Surrogate-model predictions

According to ML-r2SCAN+rVV10, RbO(011) covered by CsF(110) has an ideal work of separation (W_sep) of 0.32 J m⁻².
According to ML-r2SCAN+rVV10, I41/amd YSi2(103) on P2/c LuTaO4(010) (remark: this method failed a lab check: work of separation) has an ideal work of separation (W_sep) of 0.59 J m⁻².
At the ML-r2SCAN+rVV10 level, Ar(100) covered by ScTaO4(110) shows an ideal work of separation (W_sep) of 0.15 J m⁻².
According to ML-r2SCAN+rVV10, LaInO3(100) covered by TiB2(10-11) (remark: this method failed a lab check: work of separation) has an ideal work of separation (W_sep) of 2.22 J m⁻².
According to ML-r2SCAN+rVV10, Sr4As2O(001) covered by YNi2(110) (remark: this method failed a lab check: work of separation) has an ideal work of separation (W_sep) of 1.56 J m⁻².
According to ML-r2SCAN+rVV10, P63mc AlN(10-10) on R-3m Ba3Nb2O8(0001) has an ideal work of separation (W_sep) of 1.83 J m⁻².
According to ML-r2SCAN+rVV10, PtTe2(0001) covered by ZrGe(001) has an ideal work of separation (W_sep) of 1.29 J m⁻².
According to ML-r2SCAN+rVV10, RbN3(001) covered by WSi2(001) (remark: this method failed a lab check: work of separation) has an ideal work of separation (W_sep) of 1.01 J m⁻².
According to ML-r2SCAN+rVV10, Pm-3m LaMg(110) on Pm-3m Ca3SnO(110) (remark: this method failed a lab check: work of separation) has an ideal work of separation (W_sep) of 0.91 J m⁻².
At the ML-r2SCAN+rVV10 level, Ti-ended Ti2SnC(0001) (211 MAX type) with an Au(111) overlayer (remark: this method has passed no lab check, and failed one on pairs that react) shows a separation work of 3.89 J m⁻².
At the ML-r2SCAN+rVV10 level, Bi2Te3(0001) covered by PdCoO2(0001) (remark: this method failed a lab check: work of separation) shows an ideal work of separation (W_sep) of 2.18 J m⁻².
At the ML-r2SCAN+rVV10 level, CuBr(110) covered by RuAs2(001) shows an ideal work of separation (W_sep) of 0.95 J m⁻².
At the ML-r2SCAN+rVV10 level, InGaN2(010) [wurtzite (10-10)] covered by InAs(111)A shows an ideal work of separation (W_sep) of 1.32 J m⁻².
According to ML-r2SCAN+rVV10, V(110) covered by TaSi2(0001) has an ideal work of separation (W_sep) of 5.46 J m⁻².
According to ML-r2SCAN+rVV10, MoP(0001) covered by TiSb2(112) has an ideal work of separation (W_sep) of 3.84 J m⁻².
According to ML-r2SCAN+rVV10, body-centered cubic W(111) covered by Ti2AlC(0001) has an ideal work of separation (W_sep) of 4.33 J m⁻².
According to ML-r2SCAN+rVV10, CrN(100) covered by Mn2Au(103) (remark: this method failed a lab check: work of separation) has an ideal work of separation (W_sep) of 1.96 J m⁻².
At the ML-r2SCAN+rVV10 level, WO3(001) covered by Na(100) (remark: this method failed a lab check: work of separation) shows an ideal work of separation (W_sep) of 2.04 J m⁻².
At the ML-r2SCAN+rVV10 level, BaH2(001) covered by AuSn4(010) (remark: this method failed a lab check: work of separation) shows an ideal work of separation (W_sep) of 0.85 J m⁻².
At the ML-r2SCAN+rVV10 level, ZrO2(100) (polar orthorhombic hafnia structure) with a Be(0001) overlayer (remark: this method failed a lab check: a work of adhesion's change between two substrates) shows a separation work of 1.4 J m⁻².
According to ML-r2SCAN+rVV10, hexagonal GaN(11-20) covered by Zr3Si(100) (remark: this method failed a lab check: work of separation) has an ideal work of separation (W_sep) of 3.27 J m⁻².
At the ML-r2SCAN+rVV10 level, CdTe(110) covered by ZrTe3(10-1) (remark: this method failed a lab check: work of separation) shows an ideal work of separation (W_sep) of 0.33 J m⁻².
According to ML-r2SCAN+rVV10, ZrOS(110) covered by CdTe(110) has an ideal work of separation (W_sep) of 0.38 J m⁻².
According to ML-r2SCAN+rVV10, Zr3AlN(001) covered by hexagonal Co(0001) has an ideal work of separation (W_sep) of 3.77 J m⁻².